Machine-learning estimates for known or invented materials:

Formula & Space group & Functional & Intrinsic resistivity at 300 K [μΩ·cm] \\
\hline
cubic Pd$_{2}$BiLaSe$_{2}$ & No. 216 & ML-r²SCAN & 98 \\
monoclinic Mn$_{3}$Hf$_{2}$Si$_{4}$ & No. 14 & ML-r²SCAN & 92 \\
tetragonal Pt$_{3}$SnZr$_{5}$Nd & No. 82 & ML-r²SCAN & 175 \\
hexagonal Pt$_{5}$Cu$_{5}$La$_{2}$ & No. 191 & ML-r²SCAN & 20.9 \\
cubic W$_{2}$Zn & No. 227 & ML-PBEsol+SOC & 22.0 \\
orthorhombic Bi$_{2}$PN & No. 36 & ML-PBEsol+SOC & 73 \\
monoclinic HfCaGe$_{2}$ & No. 11 & ML-r²SCAN & 39.0 \\
trigonal Np$_{16}$Si$_{9}$P$_{3}$Se$_{4}$ & No. 156 & ML-r²SCAN & 124 \\
La7Ag2Ru2Rh9Pb6 & I-4m2 & ML-r²SCAN & 93 \\
Ca47CrSn16O16 & I4/mmm & ML-r²SCAN & 81 \\
tetragonal YNiZr & No. 121 & ML-r²SCAN & 133 \\
La6Bi3Te2Se & C2/m & ML-r²SCAN & 37.2 \\
CaPdZnB3 & P3m1 & ML-r²SCAN & 30.5 \\
monoclinic Sn$_{3}$Ga$_{6}$In$_{2}$AlBa$_{3}$ & No. 6 & ML-r²SCAN & 44.5 \\
tetragonal MnZrSb$_{2}$ & No. 129 & ML-GGA-PBEsol & 43.9 \\
tetragonal Au$_{4}$Pt$_{5}$Sm & No. 83 & ML-r²SCAN & 18.6 \\
monoclinic SnAuSr$_{2}$ & No. 11 & ML-PBEsol+SOC & 91 \\
triclinic Zr$_{3}$V$_{2}$B$_{12}$W$_{4}$C$_{18}$ & No. 1 & ML-r²SCAN & 52 \\
tetragonal PtFeInZr$_{7}$ & No. 124 & ML-GGA-PBEsol & 139 \\
cubic Au$_{2}$Pd$_{5}$TlK & No. 227 & ML-r²SCAN & 19.7 \\
cubic BiCo$_{2}$Y$_{6}$ & No. 223 & ML-r²SCAN & 154 \\
hexagonal WB$_{2}$ & No. 191 & ML-r²SCAN & 12.9 \\
hexagonal RuMg$_{3}$ & No. 187 & ML-GGA-PBEsol & 18.3 \\
DySnZn & P63mc & ML-r²SCAN & 25.1 \\